crystal, functional, remark, hole barrier from the first layer into the second layer [eV]
"La0.5Bi0.5InO3/SrHfO3 heterostructure, pseudomorphic on BiGa0.75In0.25O3(001)", an ML model of a dielectric-dependent hybrid + spin-orbit coupling, this method failed a lab check, 1.2
"BaZr0.25Ti0.75O3/NaSbO3 heterostructure, pseudomorphic on BiAl0.25Sc0.75O3(001)", an ML model of a dielectric-dependent hybrid + spin-orbit coupling, this method failed a lab check, 0.7
K0.5Na0.5NbO3/SrSnO3 on BiAl0.75Sc0.25O3(001), an ML model of a dielectric-dependent hybrid + spin-orbit coupling, this method failed a lab check, 0.7
"SrSnO3/Ba0.5Pb0.5SnO3 heterostructure, pseudomorphic on KTa0.5Sb0.5O3(001)", an ML model of a dielectric-dependent hybrid + spin-orbit coupling, this method failed a lab check, -0.8
"β-In0.25Ga1.75O3/β-AlGaO3 heterostructure, pseudomorphic on β-Al0.75In0.5Ga0.75O3(001)", an ML model of a dielectric-dependent hybrid + spin-orbit coupling, this method failed a lab check, 0.1
"KTaO3/SrHfO3 heterostructure, pseudomorphic on SrZr0.25Ti0.75O3(001)", an ML model of a dielectric-dependent hybrid + spin-orbit coupling, this method failed a lab check, 0.2
"LaInO3/Sr0.5Pb0.5HfO3 heterostructure, pseudomorphic on AgTaO3(001)", an ML model of a dielectric-dependent hybrid + spin-orbit coupling, this method failed a lab check, -0.5
CaTi0.75Ge0.25O3/Ba0.5Pb0.5Sn0.5Ti0.5O3 on SrSn0.5Ti0.5O3(001), an ML model of a dielectric-dependent hybrid + spin-orbit coupling, this method failed a lab check, -0.5
SrSn0.25Ti0.75O3/KTa0.75Sb0.25O3 on SrTiO3(001), an ML model of a dielectric-dependent hybrid + spin-orbit coupling, this method failed a lab check, 0.5
"β-Al0.75Ga1.25O3/β-In0.5Ga1.5O3 heterostructure, pseudomorphic on β-Ga2O3(010)", an ML model of a dielectric-dependent hybrid + spin-orbit coupling, this method failed a lab check, 0.0
"Ba0.5Ca0.5SnO3/KNb0.25Sb0.75O3 heterostructure, pseudomorphic on SrTiO3(001)", an ML model of a dielectric-dependent hybrid + spin-orbit coupling, this method failed a lab check, 0.0
"β-Al1.25In0.25Ga0.5O3/β-Al0.75Ga1.25O3 heterostructure, pseudomorphic on β-Al0.25Ga1.75O3(−201)", an ML model of a dielectric-dependent hybrid + spin-orbit coupling, this method failed a lab check, 0.0
SrSnO3/KTaO3 on LaScO3(001), an ML model of a dielectric-dependent hybrid + spin-orbit coupling, this method failed a lab check, -0.5
"LaScO3/PbTiO3 heterostructure, pseudomorphic on BiAl0.25Sc0.75O3(001)", an ML model of a dielectric-dependent hybrid + spin-orbit coupling, this method failed a lab check, -1.1
"β-Al1.25In0.25Ga0.5O3/β-Al1.5Ga0.5O3 heterostructure, pseudomorphic on β-Ga2O3(010)", an ML model of a dielectric-dependent hybrid + spin-orbit coupling, this method failed a lab check, 0.0
"PbTiO3/AgTaO3 heterostructure, pseudomorphic on YSc0.25Lu0.75O3(001)", an ML model of a dielectric-dependent hybrid + spin-orbit coupling, this method failed a lab check, 0.5
β-Al0.75In0.25GaO3/β-Al0.5Ga1.5O3 on β-AlIn0.25Ga0.75O3(010), an ML model of a dielectric-dependent hybrid + spin-orbit coupling, this method failed a lab check, 0.0
"K0.5Na0.5Ta0.5Sb0.5O3/PbSnO3 heterostructure, pseudomorphic on PrScO3(001)", an ML model of a dielectric-dependent hybrid + spin-orbit coupling, this method failed a lab check, -0.9
"β-Al1.5In0.25Ga0.25O3/β-Al1.25Ga0.75O3 heterostructure, pseudomorphic on β-Al0.25Ga1.75O3(010)", an ML model of a dielectric-dependent hybrid + spin-orbit coupling, this method failed a lab check, -0.1
"β-AlIn0.5Ga0.5O3/β-Al0.75In0.5Ga0.75O3 heterostructure, pseudomorphic on β-Ga2O3(−201)", an ML model of a dielectric-dependent hybrid + spin-orbit coupling, this method failed a lab check, -0.1
"LaAl0.5Sc0.5O3/KNbO3 heterostructure, pseudomorphic on SrTiO3(001)", an ML model of a dielectric-dependent hybrid + spin-orbit coupling, this method failed a lab check, 0.0
"β-Al0.75In0.5Ga0.75O3/β-Al1.5Ga0.5O3 heterostructure, pseudomorphic on β-Al0.25Ga1.75O3(−201)", an ML model of a dielectric-dependent hybrid + spin-orbit coupling, this method failed a lab check, 0.7
"β-Ga2O3/β-AlGaO3 heterostructure, pseudomorphic on β-Al0.75In0.25GaO3(001)", an ML model of a dielectric-dependent hybrid + spin-orbit coupling, this method failed a lab check, 0.1
"β-In0.25Ga1.75O3/β-AlIn0.25Ga0.75O3 heterostructure, pseudomorphic on β-Ga2O3(−201)", an ML model of a dielectric-dependent hybrid + spin-orbit coupling, this method failed a lab check, 0.2